Predictions of a model fitted to DFT for possibly hypothetical materials (not first-principles results).

Calculations on Rh4Ni3Cu [C2/m, No. 12] with ML-DFT-r2SCAN yield a maximum plasma energy ħω_p of 5.12 eV.

Calculations on Sr4PtF [Cmcm] with ML-DFT-r2SCAN yield a maximum plasma energy ħω_p of 2.49 eV.

With ML-DFT-r2SCAN, we obtain for La3Au7Cu4 [C2/m, No. 12] a maximum plasma energy ħω_p of 4.11 eV.

Calculations on RuRh9Pt2 [P4/mmm, No. 123] with ML-DFT-r2SCAN yield a maximum plasma energy ħω_p of 7.44 eV.

With ML-DFT-r2SCAN, we obtain for Y4Pa2In16Ru3Pt2 [P-42m, No. 111] a maximum plasma energy ħω_p of 2.75 eV.

With ML-DFT-r2SCAN, we obtain for NiCo2PtGe2 [Pmc21] a maximum plasma energy ħω_p of 2.46 eV.

Calculations on Ca5Al2Au [I4/mcm] with ML-DFT-r2SCAN yield a maximum plasma energy ħω_p of 2.75 eV.

Calculations on P2PtBi2 [R-3m] with ML-DFT-r2SCAN yield a maximum plasma energy ħω_p of 6.11 eV.

Calculations on Fe2IrGa [P4/mmm, No. 123] with ML-DFT-r2SCAN yield a maximum plasma energy ħω_p of 5.25 eV.

Calculations on Sc6P5Se [P6/mmm, No. 191] with ML-DFT-r2SCAN yield a maximum plasma energy ħω_p of 3.24 eV.

Calculations on Ca3Y3Mg14Au8 [Cm, No. 8] with ML-DFT-r2SCAN yield a maximum plasma energy ħω_p of 4.27 eV.

Calculations on TbRuGa [P-62m, No. 189] with ML-DFT-r2SCAN yield a maximum plasma energy ħω_p of 3.61 eV.

Calculations on Ca2ZrOs2 [I4/mmm, No. 139] with ML-DFT-r2SCAN yield a maximum plasma energy ħω_p of 4.17 eV.

With ML-DFT-r2SCAN, we obtain for YNiPt2 [P4/mmm] a maximum plasma energy ħω_p of 4.43 eV.

With ML-DFT-r2SCAN, we obtain for Ca10Al2Ga3Sn15Pt20 [P2] a maximum plasma energy ħω_p of 3.98 eV.

With ML-DFT-r2SCAN, we obtain for LaIrAl5 [P4/mmm] a maximum plasma energy ħω_p of 5.31 eV.

With ML-DFT-r2SCAN, we obtain for VGeAs [P2_1/c, No. 14] a maximum plasma energy ħω_p of 1.94 eV.

Calculations on Zr2V2FeCo [Amm2, No. 38] with ML-DFT-r2SCAN yield a maximum plasma energy ħω_p of 2.03 eV.

Calculations on La3Pd8Pt [R3m, No. 160] with ML-DFT-r2SCAN yield a maximum plasma energy ħω_p of 2.45 eV.

Calculations on Ti2TaSb [P4_2/mmc, No. 131] with ML-DFT-r2SCAN yield a maximum plasma energy ħω_p of 3.46 eV.

With ML-DFT-r2SCAN, we obtain for Mg4Ti5Al [P4/mmm, No. 123] a maximum plasma energy ħω_p of 3.08 eV.

With ML-DFT-r2SCAN, we obtain for Lu3Ga2CoRh3W9 [Ima2] a maximum plasma energy ħω_p of 2.99 eV.

Calculations on Mg4Sc4In10PtRh [Amm2, No. 38] with ML-DFT-r2SCAN yield a maximum plasma energy ħω_p of 3.72 eV.

Calculations on Al6Ni5Ir9Rh10 [P4/mbm] with ML-DFT-r2SCAN yield a maximum plasma energy ħω_p of 3.80 eV.